ML estimates for possibly hypothetical materials (not calculations)

Formula & Space group & Theory & Result \\
\hline
calcium oxalate & P2₁/c, monoclinic & ML-r2SCAN shifted to the HSE06 gap & E_onset (direct absorption, α = 1/μm) 5.5 eV \\
Sr₃Ca₃Al₂P₆ (strontium calcium aluminum phosphide) & P3̄1m, trigonal & ML-r²SCAN & polaron binding energy Ep (holes) 40 meV \\
intermetallic Zr₂AgMg₅ & I4̄2m, tetragonal & ML-r²SCAN & cohesive energy including spin-orbit coupling 2.9 eV atom⁻¹ \\
Na₂MgSnTe₄ (sodium magnesium tin telluride) & I222, orthorhombic & ML-r2SCAN+rVV10 & magnetic moment per atom 0.00 μB per atom \\